According to ML-r2SCAN, CuNiSr₂Zn₆ (Fm-3m) has a formation energy of -0.2 eV/atom.

At the ML-r2SCAN+rVV10 level, Al₂In₂Se₅ (Pbca) shows a formation energy of -0.8 eV/atom.

At the ML-r2SCAN level, La₃PtSn₃ (Pmmn) shows a formation energy of -1.0 eV/atom.

According to ML-r2SCAN+rVV10, Bi₆Ca₅O₅ (P6₃/m) has a formation energy of -1.9 eV/atom.

At the ML-r2SCAN+rVV10 level, F₄H₂Se₃Te₂ (Fdd2) shows a formation energy of -1.0 eV/atom.

At the ML-r2SCAN level, CoLa₃N₆Zr₄ (P4mm) shows a formation energy of -1.5 eV/atom.

According to ML-r2SCAN+rVV10, SrAg2GeS4 (P4/mmm) has a formation energy of -0.8 eV/atom.

At the ML-r2SCAN level, CoO₃V (Cmcm) shows a formation energy of -2.0 eV/atom.